Properties predicted by machine learning (not simulated directly).

Compound; Theory; Remark; Mass per unit volume [g/cc]
amorphous Si78Al9B8Ti5 oxide; ML-r2SCAN+rVV10; a learned potential made the glass; 2.26
a-Zr–Al–O–N (34.6 at.% Zr, 3.8 at.% Al, 34.4 at.% O and 27.1 at.% N); ML-r2SCAN+rVV10; a learned potential made the glass; 5.40